Machine-learning estimates, not calculations

- hexagonal zirconium diboride (112̄0) on top of α-Al(111): ML-estimated r²SCAN+rVV10 separation work 3.2 J/m²